# Values estimated by a neural network for real and hypothetical materials

intermetallic Rh2MnIn [P4/mmm]; ML-DFT-r2SCAN; lightness (L*) 76.7
intermetallic PrScAg17 [R3m]; ML-DFT-r2SCAN; lightness (L*) 87.3
Mg2Sc14In14Ga7Ir36 [R-3]; ML-DFT-r2SCAN; lightness (L*) 77.3
palladium indium arsenide Pd7InAs2 [I4/mmm]; ML-DFT-r2SCAN; lightness (L*) 80.8
intermetallic Ca2FeRh [P4/mmm]; ML-DFT-r2SCAN; lightness (L*) 79.0
Ni2GeSe4 [P-1]; ML-DFT-r2SCAN; lightness (L*) 69.9
BaIr2In2 [P21/m]; ML-DFT-r2SCAN; lightness (L*) 80.5
YGeRhSi2 [C2/m]; ML-DFT-r2SCAN; lightness (L*) 76.7
Sc2MnIn [P4/mmm]; ML-DFT-r2SCAN; lightness (L*) 72.9
copper phosphide CuP [Cmcm]; ML-r²SCAN+rVV10; lightness (L*) 66.7
intermetallic ScPdSn2 [Cmcm]; ML-DFT-r2SCAN; lightness (L*) 78.8
intermetallic Ba2AuAl2 [C2/c]; ML-DFT-r2SCAN; lightness (L*) 75.4
SrRhGa [P4/nmm]; ML-DFT-r2SCAN; lightness (L*) 75.8
uranium antimonide U4Sb3 [C2/m]; ML-DFT-r2SCAN; lightness (L*) 72.1
calcium yttrium antimonide CaY2Sb2 [P4/mbm]; ML-r²SCAN+rVV10; lightness (L*) 68.3
Mn2Al10V3Pt45 [R-3m]; ML-DFT-r2SCAN; lightness (L*) 82.9
scandium zirconium carbide ScZr3C2 [P-3m1]; ML-DFT-r2SCAN; lightness (L*) 66.1
HfZr2InB [P4/mmm]; ML-DFT-r2SCAN; lightness (L*) 76.4
intermetallic Sr2Ni2Rh [Immm]; ML-DFT-r2SCAN; lightness (L*) 77.0
HfMg2ScB2Au2 [P2/m]; ML-DFT-r2SCAN; lightness (L*) 76.8
intermetallic YPdZn3 [P21/m]; ML-DFT-r2SCAN; lightness (L*) 83.1
intermetallic LaNiAl4 [Pmma]; ML-DFT-r2SCAN; lightness (L*) 80.8
MnGaAl [Amm2]; ML-DFT-r2SCAN; lightness (L*) 76.2
SiGe3Pt4Rh4 [Pmm2]; ML-DFT-r2SCAN; lightness (L*) 78.1